Machine-learning estimates for known or invented materials:

We ran ML-r²SCAN+D4 on orthorhombic Nb₆Bi₆Mo₃Se₁₉S₉ in No. 65 and found that its magnitude of the spin polarization at the Fermi level is 2.4 %.

When rhombohedral Hf₂NiCo₃ in No. 166 is calculated with ML-r²SCAN+rVV10, the magnitude of the spin polarization at the Fermi level is 21.3 %.

When tetragonal Fe₃Tc₂ in No. 129 is calculated with ML-r²SCAN, the magnitude of the spin polarization at the Fermi level is 1.0 %.

We ran ML-r²SCAN+rVV10 on cubic Sc₂Nb₃Cu₃P₄ in No. 215 and found that its magnitude of the spin polarization at the Fermi level is 5.2 %.

We ran ML-r²SCAN on monoclinic Cu₅Ru₄Ga₅CrO₁₅ in No. 8 and found that its magnitude of the spin polarization at the Fermi level is 33.7 %.

When hexagonal TiIr₂Ni in No. 187 is calculated with ML-r²SCAN, the magnitude of the spin polarization at the Fermi level is 5.0 %.

We ran ML-r²SCAN+U on BaFeAg3PtO7 in Cm and found that its magnitude of the spin polarization at the Fermi level is 23.9 %.

We ran ML-r²SCAN on orthorhombic CrGa₅ in No. 65 and found that its magnitude of the spin polarization at the Fermi level is 0.3 %.